compound & symmetry & method & result \\
\hline
lithium vanadium rhodium oxide Li₃VRhO₅ & #2 & ML-r²SCAN+U shifted to the HSE06 gap & direct absorption edge (α = 1 μm⁻¹) 2.4 eV \\
ReFe5 & Cmmm & ML-DFT (r2SCAN) & Poisson's ratio 0.31 \\
iridium tin telluride IrSnTe₄ & #10 & ML-r²SCAN+rVV10 & average imaginary part of the interband relative permittivity (800–2500 nm) 19 \\
intermetallic La₂Cu₄ZnAl₃ & #115 & ML-DFT (r2SCAN) & average imaginary part of the interband relative permittivity (800–2500 nm) 39 \\